Estimates, from a fitted model

For each compound: ML-estimated elastic stiffness constant C44 [GPa]; ML-estimated Debye temperature Θ_D [kelvin]
Re0.7Os0.3, 203 434
Rb3PtBr5, 6.6 123
TiCe, 22.1 181
Nb3Ga7, 83 409
Sn(MoO4)2, 31.8 325
Ti0.4Mo2.6Sb7, 63 292
Sc6Ga3Se5STe4, 24.5 246
Co0.87Pt0.13, 109 403
As8W (I4/mmm, No. 139), 34.3 280
Mn2.43Fe0.47Ca0.12Tl0.0594Al1.9206Si3O12, 95 710
KHoSe2, 26.0 237
HfNi2B2C, 85 422
Ce(SiOs)2, 84 300
As0.99O0.01, 28.9 263
H2O0.85Se0.15, 8.4 341
Pb(WO4)2, 34.2 272
Zn0.09In0.91 (Fm-3m, No. 225), 8.9 124
MgY4Pd, 22.7 226
Ag0.99Au0.01, 47.3 224
Ta0.3W0.7 (Im-3m, No. 229), 125 344
Ta0.95Ti0.05, 74 259
Rb3Bi2Pt3I18Cl3, 8.1 105
RbYbF4, 23.7 278
BrN, 3.60 117
NaCr2H3O8, 14.7 337
LaNiBC, 56 409
C0.9975Br0.0025, 539 2175
Zn0.5Ba0.5FeO3, 58 413
Eu3Sc2Te6, 19.8 192
Zr(TeO4)2 (P213, No. 198), 54 410
Er2Si, 46.3 279
CaF0.5Cl1.5, 20.9 319